Estimated by a model fitted to DFT

estimated r²SCAN+rVV10 predicts that R3m MoS2(0001) on P63/mmc GaS(0001) has a work of separation of 0.28 J/m².
estimated r²SCAN+rVV10 gives Im-3m Ir3Ge7(100) on I41/amd Mo2N(001) a work of separation of 2.88 J/m².
estimated r²SCAN+rVV10 predicts that I4/mmm HfH2(101) on I4/mmm NbPd3(101) has a work of separation of 2.96 J/m².
estimated r²SCAN+rVV10 predicts that I4/mmm Gd2BiO2 (101) grown on Fm-3m Co2MnSi (111) has a work of separation of 2.44 J/m².
estimated r²SCAN+rVV10 predicts that Pm-3m TiRu (110) grown on P6_3/mmc Ti2AlN (10-10) has a work of separation of 2.77 J/m².
estimated r²SCAN+rVV10 gives C2/m Sc2Si2O7 (010) grown on I-42d CuPN2 (110) a work of separation of 1.11 J/m².
estimated r²SCAN+rVV10 gives Fm-3m LaTe (100) grown on P4_2/mnm MgSb2O6 (100) (remark: this method failed a lab check: work of separation) a work of separation of 2.59 J/m².
estimated r²SCAN+rVV10 predicts that P63/mmc Hf(10-10) on Pm-3m YbPd(111) has a work of separation of 3.29 J/m².
estimated r²SCAN+rVV10 predicts that Pm-3m SrHg(111) on P63/mmc Hf3Al3C5(0001) has a work of separation of 1.9 J/m².
estimated r²SCAN+rVV10 predicts that Pm-3m HoRh (110) grown on Cmcm VB (001) has a work of separation of 3.93 J/m².
estimated r²SCAN+rVV10 predicts that P-3m1 SiTe2 (0001) grown on I4/mcm Ta2Si (101) has a work of separation of 2.15 J/m².
estimated r²SCAN+rVV10 predicts that Fd-3m Lu2Sn2O7(110) on I-42m Cu2ZnGeS4(110) has a work of separation of 0.69 J/m².
estimated r²SCAN+rVV10 gives R-3m RbSmO2 (10-14) grown on Ama2 Sr2GeSe4 (100) a work of separation of 0.64 J/m².
estimated r²SCAN+rVV10 gives V (110)/ZrO2-terminated BaZrO3 (001) (remark: this method failed a lab check: a work of adhesion's change between two substrates) a work of separation of 1.95 J/m².
estimated r²SCAN+rVV10 predicts that I4_1md NbAs (103) grown on Pm-3m YPd3 (100) has a work of separation of 2.71 J/m².
estimated r²SCAN+rVV10 gives Fd-3m ZrMo2 (100) grown on I4/mcm Cr5B3 (001) a work of separation of 5.35 J/m².
estimated r²SCAN+rVV10 predicts that P2_1/m Ir4Si5 (001) grown on Pm-3m ThRh3 (100) has a work of separation of 5.83 J/m².
estimated r²SCAN+rVV10 gives Pm-3m SrHg (111) grown on Pm-3m BaSnO3 (100) (remark: this method failed a lab check: work of separation) a work of separation of 2.39 J/m².
estimated r²SCAN+rVV10 gives I4_1/amd WB (001) grown on P4/nmm NdOBr (001) (remark: this method failed a lab check: work of separation) a work of separation of 0.26 J/m².
estimated r²SCAN+rVV10 gives Fd-3m ZrMo2 (100) grown on Cmc2_1 Rb2S3 (010) (remark: this method failed a lab check: work of separation) a work of separation of 3.32 J/m².
estimated r²SCAN+rVV10 gives Pm-3m HoHg(111) on Pm-3m TbZn(111) a work of separation of 2.89 J/m².
estimated r²SCAN+rVV10 gives P2_13 PtAl (100) grown on Fm-3m Rh (111) a work of separation of 3.67 J/m².
estimated r²SCAN+rVV10 predicts that P-6m2 NbN (10-12) grown on P6_3/mmc Ru (10-11) has a work of separation of 4.89 J/m².
estimated r²SCAN+rVV10 predicts that Pnma Co2Si (101) grown on Pm-3m TiRe (111) has a work of separation of 5.23 J/m².